Machine-learning estimates, not calculations

hexagonal Co(0001) on a bcc Na(111) substrate / ML-predicted r²SCAN+rVV10 / work of separation 1.47 J/m²
tetragonal Ta₄N₅(100) on a TiSi₂(001) [Cmcm] substrate / ML-predicted r²SCAN+rVV10 / work of separation 2.28 J/m²
tetragonal MnAl(001) on an orthorhombic BaH₂(001) substrate / ML-predicted r²SCAN+rVV10 (remark: this method failed a lab check: work of separation) / work of separation 1.33 J/m²
orthorhombic Zr₂Se(010) on a B2 TiTc(110) substrate / ML-predicted r²SCAN+rVV10 / work of separation 3.44 J/m²